# Output of a DFT surrogate (not calculations)

Calculations on In in Co at 400 K with ML-DFT-r2SCAN yield a free energy of solute segregation to grain boundaries of -0.68 eV.

Calculations on the Ga impurity in Ir at T = 750 K with ML-DFT-r2SCAN yield a free energy of solute segregation to grain boundaries of -0.41 eV.